1. SrHfN2 (space group Pnn2), (110) surface: ML-r2SCAN meta-GGA ionization energy 2.96 eV
2. Ba₂GeS₄ (101̄) (space group P2₁/m): ML-r2SCAN meta-GGA ionization energy 4.56 eV
3. NaSr₄Ge₂ON₅ (111) (space group P1̄): ML-r2SCAN meta-GGA ionization energy 2.61 eV
4. CaGa₂Te₂Se₂ (011) (space group Cccm): ML-r2SCAN meta-GGA ionization energy 6.02 eV
5. CoInGaSe4 (space group I-4), (100) surface: ML-r2SCAN+rVV10 ionization energy 5.89 eV
6. CrNiO₄ (011) (space group Cmcm): ML-r2SCAN meta-GGA ionization energy 7.33 eV
7. Mg3(TeO4)2(SeO4) (space group I41/amd), (100) surface: ML-r2SCAN meta-GGA ionization energy 7.76 eV
8. CaGeBr₂F₂ (210) (space group Pnma): ML-r2SCAN meta-GGA ionization energy 6.47 eV